Neural-network predictions for possibly hypothetical materials:

ML-r2SCAN shifted to the HSE06 gap run on RbMn6O12 in P-1 finished: refractive index n_c at 589 nm = 2.8
ML-r2SCAN+rVV10 shifted to the HSE06 gap run on Cs2PaUSe6 in C2/c finished: refractive index n_c at 589 nm = 3.0